Crystal; Symmetry; System; Method; Migration barrier [eV]
Sc3InN4; P4/nmm; interstitial In (In(i)) diffusion, ion charge: 2, path: the easiest; ML-HSE06 on a learned potential's paths; 0.76
Bi4MoWO12; Pbcn; O vacancy (Va(O)) diffusion, ion charge: -2, path: the easiest; ML-HSE06 on a learned potential's paths; 0.63
BaMgIr; P4/nmm; Mg vacancy (Va(Mg)) diffusion, path: the easiest; ML-r²SCAN on a learned potential's paths; 1.22
CaRu(PO4)2; C2/m; P vacancy (Va(P)) diffusion, ion charge: 2, path: the easiest; ML-r²SCAN on a learned potential's paths; 2.05